Surrogate-model predictions

Pb (001)/rock salt-structured ZrC (001) by ML-r2SCAN+rVV10 (remark: this method has passed no lab check, and failed one on pairs that react) -> work of interfacial separation per unit area 1.02 J/m2
HfB$_{2}$ (0001)/CaI$_{2}$ (0001) by ML-r2SCAN+rVV10 (remark: this method failed a lab check: work of separation) -> interface separation energy 0.42 J/m2
Co$_{2}$AlSi$_{2}$ (11-20)/Al (111) by ML-r2SCAN+rVV10 -> interface separation energy 2.61 J/m2
PdAs$_{2}$ (110)/FeCo (110) by ML-r2SCAN+rVV10 -> interface separation energy 2.67 J/m2
Ag$_{3}$Sn (100)/Ca (110) by ML-r2SCAN+rVV10 -> interface separation energy 1.81 J/m2
Fm-3m TiN(100) on Fm-3m Co(100) by ML-r2SCAN+rVV10 -> interface separation energy 2.58 J/m2
Pd (001)/B-terminated aluminium diboride-structured MgB$_{2}$ (0001) by ML-r2SCAN+rVV10 (remark: this method has passed no lab check, and failed one on pairs that react) -> work of interfacial separation per unit area 4.42 J/m2
Pd$_{7}$Se$_{4}$ (110)/CuTe (001) by ML-r2SCAN+rVV10 -> interface separation energy 0.88 J/m2
Ti$_{3}$SiC$_{2}$ (0001)/Rb$_{2}$Se (110) by ML-r2SCAN+rVV10 (remark: this method failed a lab check: work of separation) -> interface separation energy 1.09 J/m2
MnPd (001)/Y$_{2}$BiO$_{2}$ (001) by ML-r2SCAN+rVV10 -> interface separation energy 2.97 J/m2
PtGe (101)/YGe (010) by ML-r2SCAN+rVV10 -> interface separation energy 2.52 J/m2
Pm-3m LaZn(110) on Ima2 Ca2Al2O5(010) by ML-r2SCAN+rVV10 (remark: this method failed a lab check: work of separation) -> interface separation energy 1.85 J/m2